Estimated by a model fitted to DFT

[estimated r2SCAN+rVV10] Fm-3m Ac(100) on P21 HfZrO4(001) [ferroelectric hafnia (100)] (remark: this method failed a lab check: work of separation): work of separation = 1.66 J/m²
[estimated r2SCAN+rVV10] ZrNi3 (0001)/KCl (100) stack (remark: this method failed a lab check: work of separation): work of separation = 0.62 J/m²
[estimated r2SCAN+rVV10] LaNi2 (110)/SrTl (111) stack: work of separation = 1.81 J/m²
[estimated r2SCAN+rVV10] NiSb2 (010)/cubic ZnS (100) stack (remark: this method failed a lab check: work of separation): work of separation = 0.49 J/m²